ML estimates for materials that may not exist.

crystal & symmetry & theory & elastic constant (C66) [GPa] \\
\hline
Ni2PdPt6 & C2/m & ML-r2SCAN & 102 \\
Cu3Sc4Al & C2/m & ML-r2SCAN & 53 \\